Rough figures, taken from calculations and perturbed at random.

In this work, the unrelaxed work of separation for the interface between crystalline IrPt and hafnium oxide, with 7 interfacial O atoms per nm² (remark: a learned potential made the glass) at the approximate DFT (r2SCAN) level is 1.18 J/m^2.
The approximate hybrid DFT (HSE06) value of the binding energy E_b (energy cost of separating the pair) for E_F = E_v + E_g/2 for hafnium-site lutetium adjacent to hafnium-site lutetium in monoclinic hafnium oxide is about -0.09 eV.
[approximate DFT (r2SCAN)] The unrelaxed work of separation for crystalline PtW on amorphous HfSiO4 (remark: a learned potential made the glass) is 2.06 J/m^2.
If you need the binding energy E_b (energy cost of separating the pair) for neutral defects for gallium-site boron adjacent to a nitrogen interstitial in wurtzite gallium nitride (P63mc), approximate hybrid DFT (HSE06) gives 1.61 eV.
With the approximate r²SCAN+rVV10 functional, the unrelaxed work of separation W_sep for the 1L platinum diselenide/arsenic(01-12) interface works out to 0.01 J/m^2.
For vacancy-assisted diffusion of substitutional niobium on hafnium sites in monoclinic hafnium oxide (q = -3), the energy at the top of the highest solute-atom jump at the approximate hybrid DFT (HSE06) level of theory is 3.67 eV.
For the niobium ditelluride (10-1)/CaCd2Sb2(10-11) interface (remark: this method failed a lab check: work of separation), the ideal work of separation at the approximate r²SCAN+rVV10 level of theory is about 0.35 J/m^2.
